At the ML-r²SCAN level, orthorhombic Cu1 S5 Y9 Zr2 [Cmmm, no. 65] shows a rigidity modulus of 44.4 GPa.
At the ML-r²SCAN level, trigonal Cr2 Se3 (0001) [P-31c, no. 163] shows a workfunction of 5.00 eV.
At the ML-r²SCAN level, Zr3C [Pnma] shows an electron-phonon resistivity at 300 K of 131 μΩ-cm.
At the ML-r²SCAN level, the Al host with P solute at T = 650 K shows a ΔG_seg at grain boundaries of -0.58 eV.
At the ML-HSE level, monoclinic Ga1 O5 Sr1 W1 [C2/c, no. 15] shows an estimated VBM–CBM gap of 1.20 eV.
At the ML-r²SCAN level, amorphous Al45Si38Ba17 oxide (remark: a learned potential made the glass) shows a total dielectric constant (electronic + ionic) of 7.48.
At the ML-r²SCAN with HSE06 band edges level, a rhodium-on-silicon substitution in monoclinic S2 Si1 [P2_1/c, no. 14] (remark: further charges may be stable) shows a donor level (+/0) above Ev of 1.00 eV.
At the ML-r²SCAN level, the (0001) surface of AgZr3Te6 [P-31m] shows a DFT-r2SCAN adsorption energy of atomic fluorine of -0.03 eV.
According to ML-r²SCAN, beta-SnB4O7 (remark: without LO-TO splitting) has a highest Γ-point phonon frequency of 1268 1/cm.
According to ML-r²SCAN, hexagonal C1 Hf3 [P6_322, no. 182] has a rigidity modulus of 82 GPa.
At the ML-r²SCAN+rVV10 with HSE06 band edges level, Pm-3m PdCu3(110) on F-43m ZnS(110) (remark: this method failed a lab check) shows an n-type Schottky barrier height of 1.59 eV.
According to ML-r²SCAN+rVV10 with HSE06 band edges, Pd3Te2(010) on an AgGaSe2(101) substrate, coincidence cell 2 (remark: this method failed a lab check) has an n-type Schottky barrier height of 0.57 eV.
At the ML-r²SCAN+U level, triclinic B8 Fe1 Ge1 Li8 Mn6 O24 [P-1, no. 2] (at 300 K) shows a lattice thermal conductivity without isotope scattering of 3.7 W/mK.
According to ML-r²SCAN with HSE06 band edges, a film of PdGe on ZnO(0001) (remark: this method failed a lab check) has an n-type Schottky barrier height of 0.20 eV.
At the ML-r²SCAN level, a dilute Te solute in face-centered cubic Pd shows an E_sol relative to the pure solute element of -0.84 eV.
According to ML-r²SCAN+rVV10 with HSE06 band edges, Y2Ti2O7(110) with a cubic LaAlO3(110) overlayer has a VBM of LaAlO3 relative to Y2Ti2O7 of 0.38 eV.
According to an ML model of a dielectric-dependent hybrid+SOC, LaScO3/SrSnO3 on PbZr0.25Hf0.75O3(001) (remark: this method failed a lab check) has a CBM of SrSnO3 relative to LaScO3 of -2.68 eV.
According to ML-r²SCAN+rVV10, amorphous (Al2O3)0.46(HfO2)0.321(SrO)0.219 (remark: a learned potential made the glass) has a ρ of 4.94 g/cm³.
According to ML-GW (G0W0@HSE06), orthorhombic Cu1 O3 P1 [Pnna, no. 52] has an estimated VBM–CBM gap of 5.08 eV.
According to ML-r²SCAN, a dilute Mg solute in Np [Im-3m] has an E_sol relative to the pure solute element of 0.25 eV.
At the ML-HSE06+D3 level, a neutral sulfur vacancy in monoclinic Ge5 S12 Sn3 [P2_1, no. 4] (S-rich) shows an E_form of 1.05 eV.
According to ML-r²SCAN with HSE06's shift, amorphous In11Ge71S18 (at.%) (remark: a learned potential made the glass; this method failed a lab check) has an estimated Tauc gap of 0.38 eV.
At the ML-r²SCAN+rVV10 with HSE06 band edges level, V2C(111) on a CaO(100) substrate (remark: this method failed a lab check) shows an n-type Schottky barrier height of 1.16 eV.
At the ML-HSE level, trigonal Ba2 O12 Pd3 Sb1 [P-3m1, no. 164] shows an estimated VBM–CBM gap of 0.00 eV.